Rough figures, taken from calculations and perturbed at random.

[approximate r2SCAN] The free energy of grain boundary segregation for the Rh(Ta) alloy at 550 K is -0.1 eV.
According to approximate r2SCAN, the free energy of grain boundary segregation for the W(Y) alloy at 800 K equals -1.8 eV.
In this work, the free energy of grain boundary segregation for the Ag(Na) alloy at 500 K at the approximate r2SCAN level is about -0.20 eV.
Property: free energy of grain boundary segregation; system: the Ni(F) alloy at 700 K; approximate r2SCAN value: -1.42 eV.
Note on the Ir(Br) alloy at 400 K: free energy of grain boundary segregation with approximate r2SCAN is -1.88 eV.
Approximate r2SCAN free energy of grain boundary segregation for the Ru(Re) alloy at 800 K: -0.2 eV.
If approximate r2SCAN is used for the Ta(Cl) alloy at 900 K, the resulting free energy of grain boundary segregation is -3.0 eV.
This section concerns the Mo(Pd) alloy at 900 K, whose free energy of grain boundary segregation in approximate r2SCAN is -0.83 eV.
